Surrogate-model predictions

Calculations on an α-W(110)/Ti2AlN(0001) junction with estimated r2SCAN+rVV10 yield a work of separation of 6.09 J/m².
Calculations on Fm-3m Na2O(111) on I41/amd HfSiO4(100) with estimated r2SCAN+rVV10 yield a work of separation of 0.55 J/m².
Calculations on a rhombohedral Ga2O3(0001)/CsS(010) junction with estimated r2SCAN+rVV10 yield a work of separation of 1.03 J/m².
With estimated r2SCAN+rVV10, we obtain for Im-3 CoSb3(110) on F-43m HfPdSn(110) a work of separation of 2.63 J/m².
Calculations on P6/mmm HfB2(0001) on P63mc AlN(0001)A with estimated r2SCAN+rVV10 (remark: this method failed a lab check: work of separation) yield a work of separation of 4.59 J/m².
With estimated r2SCAN+rVV10, we obtain for a WC(10-10)/CaZrO3(010) junction (remark: this method failed a lab check: work of separation) a work of separation of 1.42 J/m².
Calculations on a PbClF(001)/SrHCl(001) junction with estimated r2SCAN+rVV10 yield a work of separation of 0.59 J/m².
With estimated r2SCAN+rVV10, we obtain for the Cr(110)/RhSi(001) interface (remark: this method has passed no lab check, and failed one on pairs that react) a work of separation of 3.84 J/m².
Calculations on a NdGa2(0001)/MoP(0001) junction with estimated r2SCAN+rVV10 yield a work of separation of 3.62 J/m².
Calculations on a MoSi2(110)/Ga(001) junction with estimated r2SCAN+rVV10 yield a work of separation of 2.25 J/m².
Calculations on a PbTe(110)/K2Se(111) junction with estimated r2SCAN+rVV10 yield a work of separation of 0.36 J/m².
Calculations on a Li(110)/orthorhombic SrZrO3(010) junction with estimated r2SCAN+rVV10 (remark: this method failed a lab check: work of separation) yield a work of separation of 1.13 J/m².
Calculations on an Au(111)/Bi2Ir2O7(111) junction with estimated r2SCAN+rVV10 yield a work of separation of 1.39 J/m².
With estimated r2SCAN+rVV10, we obtain for R32 Ni3Se2(01-12) on Im-3m Ir3Ge7(110) a work of separation of 1.91 J/m².
Calculations on a Ru(0001)/Co2AlSi2(0001) junction with estimated r2SCAN+rVV10 yield a work of separation of 4.35 J/m².
With estimated r2SCAN+rVV10, we obtain for a LuMg(100)/Ir3Si(001) junction a work of separation of 5.12 J/m².
Calculations on an A15 W(110)/FeGa3(101) junction with estimated r2SCAN+rVV10 (remark: this method failed a lab check: work of separation) yield a work of separation of 4.36 J/m².
With estimated r2SCAN+rVV10, we obtain for a NbAs(103)/Li3N(10-10) junction (remark: this method failed a lab check: work of separation) a work of separation of 1.74 J/m².
Calculations on a CrB4(100)/CaMg2Sb2(0001) junction with estimated r2SCAN+rVV10 (remark: this method failed a lab check: work of separation) yield a work of separation of 2.48 J/m².
Calculations on R-3c TeO3(01-12) on R-3c AlF3(01-12) with estimated r2SCAN+rVV10 yield a work of separation of 2.46 J/m².
With estimated r2SCAN+rVV10, we obtain for a MgAg(110)/hexagonal NbN(10-10) junction a work of separation of 1.86 J/m².
With estimated r2SCAN+rVV10, we obtain for a Ba2ZnN2(101)/ZnSe(110) junction a work of separation of 0.42 J/m².
Calculations on a ScVO4(110)/CuInO2(01-12) junction with estimated r2SCAN+rVV10 yield a work of separation of 0.86 J/m².
With estimated r2SCAN+rVV10, we obtain for a K2SnCl6(100)/ZnO2H2(001) junction a work of separation of 0.43 J/m².